Neural-network predictions (not first-principles results).

[ML-r²SCAN on a learned potential's paths] MnSe (Fm-3m), Se migration by the vacancy mechanism, charge: -2, path: the easiest: diffusion barrier = 1.4 eV
[ML-r²SCAN] Re2TaTi (Fm-3m), (331) face: E_vac − E_F = 4.4 eV
[ML-r²SCAN with HSE06 band edges] ZrCu5 on GaP(001) (remark: this method failed a lab check): n-SBH = 1.0 eV
[ML-r²SCAN] NaBaSiTaO6 (F-43m), (110) surface: ionization energy = 6.3 eV
[ML-r²SCAN] P solute in Ni at 400 K: GB segregation free energy = -1.1 eV
[ML-HSE06] BeH2Ra2Si (P63/mmc): estimated bandgap = 0.3 eV
[ML-r²SCAN+rVV10] TlPaO3 (P-31c): effective mass of holes = 1.0 m₀
[ML-DD-RSH-CAM] B4Bi2CaO10 (P21/c), O vacancy defect (remark: further charges may be stable): trap level E_t − E_v (+1/0) = 3.7 eV
[ML-r²SCAN] MgCd2O3 (R-3m): static ε_r = 17
[ML-r²SCAN+rVV10] Ca3SbCl3 (I4132): effective mass of holes = 1.5 m₀
[ML-HSEsol] ordered Mg0.5Zn0.5SiP2 (Pc): ε_∞ = 8
[ML-r²SCAN+U] Br4CaLi2 (Cmmm): m_e* = 0.5 m₀